Output of a DFT surrogate for known or invented materials.

formula & space group & functional & single-crystal elastic constant C44 [GPa] \\
\hline
MgScAlPd9 & P4/mmm & ML-DFT-r2SCAN & 79.0 \\